Approximate values: calculated results with some random noise added.

Next is a film of MoO3(100) on La2GeI2(0001), where approximate r2SCAN+rVV10 puts the work of interfacial separation at about 0.54 J/m^2.
Based on approximate r2SCAN+rVV10, the work of interfacial separation for P-3m1 Ni2In3(0001) on C2/m As2Te3(001) (remark: this method failed a lab check: work of separation) is estimated at about 1.4 J/m^2.
The work of separation (WoS) that approximate r2SCAN+rVV10 assigns to Pd(001) in contact with LiGaO2(100) (remark: this method failed a lab check: a work of adhesion's change between two substrates) is 1.28 J/m^2.
The approximate r2SCAN+rVV10 work of interfacial separation for a film of TiSi2(111) [Fddd] on CoGe2(111) is 1.7 J/m^2.
The approximate r2SCAN+rVV10 value of the work of interfacial separation for C2/m Ga2O3(100) on F-43m TiPtGe(100) is 0.78 J/m^2.
Property: work of interfacial separation; system: a film of RbLuO2(10-11) on SeO2(100); approximate r2SCAN+rVV10 value: 0.61 J/m^2.
Going by approximate r2SCAN+rVV10, the work of separation (WoS) for Ni(111) on MgTiO3(10−14) (ilmenite structure) (remark: this method failed a lab check: a work of adhesion's change between two substrates) should be 1.68 J/m^2.
In this work, the work of separation (WoS) for CuPd(110) in contact with Mo2C(110) at the approximate r2SCAN+rVV10 level is about 3.68 J/m^2.
The approximate r2SCAN+rVV10 prediction for the work of interfacial separation of a film of SrNb2O6(101) on MgF2(101) is about 1.17 J/m^2.
Estimated work of interfacial separation for Pnnm Zr2Se(100) on I41/a SrZnF4(112) (remark: this method failed a lab check: work of separation) (approximate r2SCAN+rVV10): about 1.38 J/m^2.
What does approximate r2SCAN+rVV10 give for the work of interfacial separation of a film of cubic HfO2(111) on InSb(111)A? 0.1 J/m^2.
The short answer is that the approximate r2SCAN+rVV10 work of interfacial separation for a film of ZnAl2O4(110) on Ga2AsP(100) [zincblende (110)] is 1.4 J/m^2.
The approximate r2SCAN+rVV10 data give the work of interfacial separation for a film of PbS(100) on cubic GeTe(100) as about 1.08 J/m^2.
